Approximate values: calculated results with some random noise added.

For reference, the approximate DFT-HSE06 binding energy (positive if they attract) (between neutral defects) for the gold-lithium pair (Au_Si–Li_i) in Si-I is 0.9 eV.
Next is the titanium-oxygen pair (Ti_Zr–O_i) in m-ZrO2 (remark: the host may rearrange around Ti_Zr(+2)), where approximate DFT-HSE06 puts the binding energy (positive if they attract) (Fermi level at the host's own trapped hole's level) at -0.1 eV.
For reference, the approximate DFT-r2SCAN migration barrier (along [0 0 1]) for interstitial arsenic (As_i) diffusion in polar orthorhombic HfO2 (q=+5) is about 2.47 eV.
Approximate r2SCAN+rVV10 with HSE06 band edges valence offset (film less substrate) for Ge(100) grown on ErNiSb(100) (remark: 4f levels left out): about 0.09 eV.
Checked the approximate DFT-r2SCAN partition energy (inside GaAs less inside Ge) for F_i at the GaAs/Ge(001) heterointerface (1.55 × 10¹⁴ atoms per square centimeter) and got about -0.24 eV.
Density functional theory with approximate DFT-HSE06 puts the migration barrier (along [0 0 1]) for interstitial zinc (Zn_i) diffusion in α-quartz SiO2 (q=0) at 0.59 eV.
In approximate r2SCAN+rVV10, the unrelaxed work of separation associated with monolayer PtS2 on Ta(100) (remark: the sheet didn't stay whole) is 6.26 J/m².
Going by approximate DFT-HSE06, the migration barrier (within the (0 0 1) plane) for Zn migration by the interstitial mechanism in SnO (P4/nmm, tetragonal, charge 0) should be about 0.3 eV.
Question: For InAs0.9375Sb0.0625/GaSb on GaSb(001), what is the hole barrier from the first layer into the second in approximate HSE06 with spin–orbit coupling? Answer: -0.53 eV.
The segregation energy per defect for the carbon-substituted Σ17(410) boundary in copper (second structure, solute on the tightly packed site), according to approximate DFT-r2SCAN, is -1.2 eV.
Evaluating the hole barrier from the lower sheet into the upper for phosphorene on WS2 (remark: this method failed a lab check: barrier for holes) with approximate r2SCAN+rVV10 with HSE06 band edges gives about -0.65 eV.
Our approximate r2SCAN (VASP, on a learned potential's structure, cutoff ev: 450, mesh ang: 32) estimate of the segregation energy per defect for a Σ = 5 (210) boundary in copper containing carbon in interstitial void 1 is -1.03 eV.
